Within ML-r2SCAN with HSE06 band edges, a Hf self-interstitial (Hf(i)) in HfSr2O4 [Pbam, No. 55] (remark: further charges may be stable) is found to have a (0/+1) thermodynamic transition level above the valence band edge of 4.9 eV.

Within ML-HSE06, O-site La (La(O)) in CdHgOS [R3m, No. 160] (remark: further charges may be stable) is found to have a (0/+1) thermodynamic transition level above the valence band edge of 0.6 eV.

Ta-site Fe (Fe(Ta)) in tantalum(V) nitride [Cmcm, No. 63] was studied in ML-HSE06 (remark: further charges may be stable), where its (0/+1) thermodynamic transition level above the valence band edge equals 0.0 eV.

Within ML-r2SCAN with HSE06 band edges, an O monovacancy (v(O)) in V2MgAg2SrO8 [P-3, No. 147] (remark: further charges may be stable) is found to have a (0/+1) thermodynamic transition level above the valence band edge of 2.6 eV.